Rough figures, taken from calculations and perturbed at random.

Our approximate DFT (r2SCAN) estimate of the E_seg (relative to bulk Si0.25Ge0.75) for Tl in place of Ge or Si at the interface of Ge on Si0.25Ge0.75(001) (0.79×10¹⁴ per cm²) (remark: the alloy is an ordered stand-in) is about -0.1 eV.
The approximate r²SCAN+rVV10 with HSE06 band edges prediction for the conduction band step from AlGaAs2 to SrMg2N2 of SrMg2N2(0001) [P-3m1] deposited on AlGaAs2(100) [P-4m2] [zincblende (110)] is about 1.2 eV.
We consider aluminum-site germanium paired with aluminum-site silicon (Ge_{Al}–Si_{Al}) in α-Al2O3 (R-3c, No. 167) (remark: some electrons of Ge_Al(-3) may be the host's own; some electrons of Si_Al(-3) may be the host's own), for which the approximate hybrid DFT (HSE06) E_bind (positive if bound) for n-type limit, EF = Ec is -0.42 eV.
Approximate r²SCAN+rVV10 with HSE06 band edges predicts the conduction band step from BiBrTe to CaI2 for 1L-CaI2/1L-BiBrTe to be about 1.8 eV.
The short answer is that the approximate DFT (r2SCAN) E_mig for 3D diffusion for K_{i} migration in zinc-blende BAs (F-43m, No. 216, q=+1) is 1.4 eV.
When arsenic-site nitrogen paired with lithium in an interstitial position (N_{As}–Li_{i}) in GaAs is treated with approximate hybrid DFT (HSE06), the E_bind (positive if bound) for p-type limit, EF = Ev is about -0.03 eV.
For Cr migration by the interstitial mechanism in SnO (P4/nmm, tetragonal, charge +1, unpaired electrons: 3) (remark: If the spin changes on the way, to 5 unpaired electrons, the barrier in r2SCAN could be as low as 1.24 eV; If the spin changes on the way, to 5 unpaired electrons, the barrier in HSE06 could be as low as 1.06 eV), approximate DFT (r2SCAN) gives the (0 0 1) in-plane migration barrier as 1.74 eV.
The predicted relative energy E_rel at the germanium site in the 1st atomic plane of Si0.5Ge0.5 (main interface site taken as zero) for Sb substituting for Ge or Si at the interface between Si0.5Ge0.5 and the Ge(001) substrate (1.55×10¹⁴ per cm²) (remark: the alloy is an ordered stand-in), using approximate DFT (r2SCAN), is 0.04 eV.
